Estimated by a model fitted to DFT

Compound, Theory, Remark, Work of separation [J/m²]
RuAl (110) (Pm-3m) on SrS₂ (001) (I4/mcm), ML-estimated r2SCAN+rVV10, this method failed a lab check: work of separation, 2.65
Nb₃Sn (110) (Pm-3n) on YIr₂ (110) (Fd-3m), ML-estimated r2SCAN+rVV10, -, 6.54
PtGe₂ (010) (Pnnm) on Al₂O₃ (0001) (R-3c), ML-estimated r2SCAN+rVV10, this method failed a lab check: work of separation, 0.73
Fm-3m Co2MnSi(110) on P6/mmm LaZn5(0001), ML-estimated r2SCAN+rVV10, -, 3
P63/mmc Ti2AlC(0001) on Fd-3m PrPt2(111), ML-estimated r2SCAN+rVV10, -, 3.78
Nb (100) (Im-3m) on LaRh (010) (Cmcm), ML-estimated r2SCAN+rVV10, -, 2.39
ThIr₅ (0001) (P6/mmm) on Ti₂InN (0001) (P6₃/mmc), ML-estimated r2SCAN+rVV10, -, 6.68
NiSi (111) (Pnma) on Er (10-10) (P6₃/mmc), ML-estimated r2SCAN+rVV10, -, 3.82